Learned estimates of DFT results for materials that may not exist (not simulated directly):

With ML-r2SCAN+U, we obtain for BiNi2O4 [Fd-3m] a F_vib including zero-point energy at 298 K of 25 meV atom⁻¹.
Calculations on rhombohedral MgAlSbTe [R3m] with ML-r2SCAN+rVV10 yield a F_vib including zero-point energy at 298 K of -26 meV atom⁻¹.
Calculations on monoclinic NiCdSe₃ [C2/m] with ML-r2SCAN+rVV10 yield a F_vib including zero-point energy at 298 K of -38 meV atom⁻¹.
Calculations on orthorhombic BaNi₂Al₂ [Cmcm] with ML-DFT (r2SCAN) yield a F_vib including zero-point energy at 298 K of -16 meV atom⁻¹.
Calculations on tetragonal LaAgZnF₆ [P4₂nm] with ML-DFT (r2SCAN) yield a F_vib including zero-point energy at 298 K of -15 meV atom⁻¹.
Calculations on trigonal Er₆MnSn₂S₁₄ [P3] with ML-DFT (r2SCAN) yield a F_vib including zero-point energy at 298 K of -16 meV atom⁻¹.
Calculations on monoclinic Co₂PS₃ [P2₁] with ML-r2SCAN+rVV10 yield a F_vib including zero-point energy at 298 K of 28 meV atom⁻¹.
With ML-r2SCAN+rVV10, we obtain for orthorhombic CsSeCP [Pnma] a F_vib including zero-point energy at 298 K of -17 meV atom⁻¹.